Learned estimates of DFT results (not first-principles results)

Compound, Symmetry, Case, Functional, Remark, Result
LaAlS2, Pm, at T = 300 K, ML-r2SCAN+rVV10, -, lattice thermal conductivity κ_l in the c direction 6.1 W/m·K
AgCo5S8, F-43m, -, ML-revTPSS, -, energy of the lowest non-ferromagnetic order relative to the ferromagnetic state 5 meV per magnetic atom
Mg8PtBi2, C2/m, -, ML-DFT-r2SCAN, -, λ × ρ_0 26.0 ×10⁻¹⁶ Ω m²
VFe2AsO8, C2/c, -, ML-r2SCAN+U, -, magnetic moment 0.000 Bohr magnetons per atom
Pb(001) on Al-ended Ti2AlC(0001) (211 MAX structure), -, -, ML-r2SCAN+rVV10, this method failed a lab check, equilibrium wetting angle θ_eq 0 degrees
WOs2Ir, P2/m, -, ML-DFT-r2SCAN, -, reflectance trough wavelength 606 nm
Pd2BiSi, P21/m, -, ML-DFT-r2SCAN, -, ε_2 at 1.5 eV excluding the intraband (Drude) term 25.8
"Si (110) covered by TaCr2, with La segregated at the interface", -, -, ML-r2SCAN with HSE06 band edges, this method failed a lab check, p-type Schottky barrier height 0.75 eV